Q: What does ML-r2SCAN+U+rVV10 give for Co<sub>3</sub>(VO<sub>4</sub>)<sub>2</sub>·8H<sub>2</sub>O [No. 12]?
A: The effective mass of a hole (m*<sub>h</sub>) is 11 mₑ.

Task: estimate the ML-r2SCAN+rVV10 result for C<sub>16</sub>H<sub>17</sub>IO<sub>2</sub>Te [No. 4].
Answer: effective mass of a hole (m*<sub>h</sub>) 6 mₑ

Task: estimate the ML-r2SCAN meta-GGA result for Ca<sub>3</sub>Ge<sub>2</sub>Si(BO<sub>3</sub>)<sub>6</sub> [No. 2].
Answer: effective mass of a hole (m*<sub>h</sub>) 10 mₑ

Q: What does ML-r2SCAN meta-GGA give for the zinc manganese aluminum selenide ZnMnAl<sub>4</sub>Se<sub>8</sub> [No. 5]?
A: The effective mass of a hole (m*<sub>h</sub>) is 4 mₑ.

Task: estimate the ML-r2SCAN meta-GGA result for Cu<sub>9</sub>S<sub>6</sub>Cl<sub>2</sub>O<sub>18</sub>F<sub>4</sub> [No. 14].
Answer: effective mass of a hole (m*<sub>h</sub>) 7 mₑ

Q: What does ML-r2SCAN+rVV10 give for PuTl<sub>5</sub>AtH<sub>2</sub>Br<sub>11</sub> [No. 87]?
A: The effective mass of a hole (m*<sub>h</sub>) is 4 mₑ.

Task: estimate the ML-r2SCAN+rVV10 result for Na<sub>3</sub>SiTe<sub>3</sub> [No. 15].
Answer: effective mass of a hole (m*<sub>h</sub>) 1.3 mₑ

Q: What does ML-r2SCAN+rVV10 give for BaSrNI [No. 160]?
A: The effective mass of a hole (m*<sub>h</sub>) is 8 mₑ.

Q: What does ML-r2SCAN+U give for K<sub>2</sub>Co<sub>3</sub>(SO<sub>4</sub>)<sub>3</sub>(OH)<sub>2</sub>·2H<sub>2</sub>O [No. 36]?
A: The effective mass of a hole (m*<sub>h</sub>) is 17 mₑ.

Task: estimate the ML model of a calculation of effective masses (r2SCAN on HSE06's structure, without spin-orbit coupling) result for NaNbO3 [P-1].
Answer: average hole effective mass 6 mₑ

Q: What does ML-r2SCAN+rVV10 give for SeCl<sub>2</sub> [No. 156]?
A: The effective mass of a hole (m*<sub>h</sub>) is 2.7 mₑ.

Q: What does ML-r2SCAN meta-GGA give for the sodium barium chromium hydride NaBaCrH<sub>6</sub> [No. 216]?
A: The effective mass of a hole (m*<sub>h</sub>) is 35 mₑ.

Task: estimate the ML-r2SCAN meta-GGA result for KAsAu2Te3 [P-1].
Answer: effective mass of a hole (m*<sub>h</sub>) 0.7 mₑ

Task: estimate the ML-r2SCAN, without spin-orbit coupling, averaged at 300 K, over all directions result for LiGeSeS [No. 1].
Answer: average hole effective mass 1.0 mₑ

Q: What does ML-r2SCAN+U give for SrZrMnCoO<sub>6</sub> [No. 99]?
A: The effective mass of a hole (m*<sub>h</sub>) is 1.8 mₑ.

Q: What does ML-r2SCAN meta-GGA give for K<sub>2</sub>Pt(ClO<sub>3</sub>)<sub>6</sub> [No. 148]?
A: The effective mass of a hole (m*<sub>h</sub>) is 19 mₑ.

Q: What does ML-r2SCAN meta-GGA give for LiEuCu2F8 [I422]?
A: The effective mass of a hole (m*<sub>h</sub>) is 23 mₑ.

Task: estimate the ML-r2SCAN+U result for the potassium mercury fluoride K<sub>3</sub>HgF<sub>7</sub> [No. 11].
Answer: effective mass of a hole (m*<sub>h</sub>) 13 mₑ

Task: estimate the ML-r2SCAN+rVV10 result for Al<sub>3</sub>AsSe<sub>3</sub> [No. 160].
Answer: effective mass of a hole (m*<sub>h</sub>) 1.0 mₑ

Task: estimate the ML-r2SCAN meta-GGA result for KCuSnSeS<sub>2</sub> [No. 162].
Answer: effective mass of a hole (m*<sub>h</sub>) 1.5 mₑ

Q: What does ML-r2SCAN+U give for SrV(BO<sub>3</sub>)<sub>2</sub> [No. 2]?
A: The effective mass of a hole (m*<sub>h</sub>) is 6 mₑ.

Q: What does ML-r2SCAN+rVV10 give for the barium yttrium hafnium sulfide BaY<sub>2</sub>Hf<sub>4</sub>S<sub>12</sub> [No. 12]?
A: The effective mass of a hole (m*<sub>h</sub>) is 1.0 mₑ.

Q: What does ML-r2SCAN+rVV10 give for Zr2H9GaN2 [Cc]?
A: The effective mass of a hole (m*<sub>h</sub>) is 1.2 mₑ.

Q: What does ML-r2SCAN+rVV10 give for Zn<sub>2</sub>InPS<sub>2</sub> [No. 15]?
A: The effective mass of a hole (m*<sub>h</sub>) is 0.6 mₑ.

Q: What does ML-r2SCAN+U give for Mg7CoNi14F44 [P-43m]?
A: The effective mass of a hole (m*<sub>h</sub>) is 22 mₑ.

Q: What does ML-r2SCAN meta-GGA give for the cesium rubidium thallium fluoride Cs<sub>2</sub>RbTlF<sub>4</sub> [No. 10]?
A: The effective mass of a hole (m*<sub>h</sub>) is 2.7 mₑ.

Q: What does ML-r2SCAN meta-GGA give for the lanthanum sodium platinum oxide La<sub>2</sub>NaPtO<sub>6</sub> [No. 12]?
A: The effective mass of a hole (m*<sub>h</sub>) is 7 mₑ.

Task: estimate the ML-HSE06 with spin-orbit coupling where it matters, averaged at 300 K, over all directions result for Ca<sub>4</sub>Pa<sub>3</sub>InGa<sub>2</sub>Pb<sub>2</sub>S<sub>18</sub> [No. 2].
Answer: direction-averaged hole mass from HSE06 2.0 mₑ

Q: What does ML-r2SCAN+rVV10 give for Sr<sub>8</sub>Bi<sub>3</sub>SbTe<sub>2</sub> [No. 1]?
A: The effective mass of a hole (m*<sub>h</sub>) is 0.8 mₑ.

Task: estimate the ML-r2SCAN meta-GGA result for BaMg<sub>9</sub>Al<sub>12</sub>C<sub>12</sub>S<sub>12</sub> [No. 1].
Answer: effective mass of a hole (m*<sub>h</sub>) 1.8 mₑ

Task: estimate the ML-r2SCAN+rVV10 result for GeSi<sub>2</sub>S<sub>6</sub> [No. 15].
Answer: effective mass of a hole (m*<sub>h</sub>) 1.4 mₑ

Q: What does ML-r2SCAN meta-GGA give for Ho<sub>5</sub>NaTi<sub>2</sub>O<sub>7</sub>S<sub>5</sub> [No. 62]?
A: The effective mass of a hole (m*<sub>h</sub>) is 1.1 mₑ.